Machine-learning estimates, not calculations

At the estimated HSE06 level, a fluorine–phosphorus defect pair (FO–PO) in cubic In2O3 shows a pairing energy (positive means attraction) for (F_O–P_O)^{••••} formed from F_O^{•} + P_O^{•••} of -0.67 eV.
According to ML-HSE06, a gallium–phosphorus defect pair (GaZn–PIn) in InGaZnO4 (P2/m, no. 10) (atomically ordered alloy) has a pairing energy (positive means attraction) for (Ga_Zn–P_In)^{•••} formed from Ga_Zn^{•} + P_In^{••} of -0.46 eV.
At the ML-HSE06 level, a cadmium–yttrium defect pair (CdZr–YHf) in HfZrO4 (Pc, no. 7) (atomically ordered alloy) shows a pairing energy (positive means attraction) for (Cd_Zr–Y_Hf)′′′ formed from Cd_Zr′′ + Y_Hf′ of -0.22 eV.
At the ML-predicted HSE06 level, an oxygen–nickel defect pair (O_C–Ni_i) in 4H-SiC (P63mc, no. 186) shows a pairing energy (positive means attraction) for (O_C–Ni_i)^{•} formed from O_C^{•} + Ni_i^{×} of 1.21 eV.
At the surrogate HSE06 level, a vacancy–nitrogen defect pair (Va_Si–N_i) in Si shows a pairing energy (positive means attraction) for neutral defects of 2.83 eV.
At the surrogate HSE06 level, a fluorine–vacancy defect pair (FS–VZn) in cubic ZnS shows a pairing energy (positive means attraction) for Fermi energy at mid-gap of 1.81 eV.
According to surrogate HSE06, a silicon–manganese defect pair (Si_Sn–Mn_i) in romarchite (SnO) has a pairing energy (positive means attraction) for (Si_Sn–Mn_i)^{••} formed from Si_Sn^{×} + Mn_i^{••} of 0.51 eV.
According to ML-estimated HSE06, a boron–vacancy defect pair (BTi–VO) in anatase TiO2 (I41/amd, no. 141) has a pairing energy (positive means attraction) for Fermi level at the host's own trapped hole's level of 0.62 eV.
At the ML-estimated r²SCAN level, Ga_i migration in cuprite Cu2O (q = +3) shows a migration barrier of 0.58 eV.
At the surrogate HSE06 level, a chromium–lithium defect pair (Cr_i–Li_i) in low quartz (SiO2) shows a pairing energy (positive means attraction) for (Cr_i–Li_i)^{•} formed from Cr_i^{×} + Li_i^{•} of 0.46 eV.
According to ML-HSE06, Mo on Ga's site next to interstitial O in β-Ga2O3 (C2/m) has a pairing energy (positive means attraction) for Fermi energy at mid-gap of 0.98 eV.
At the ML-predicted HSE06 level, a lanthanum–strontium defect pair (LaB–SrB) in c-BN shows a pairing energy (positive means attraction) for neutral defects of 1.1 eV.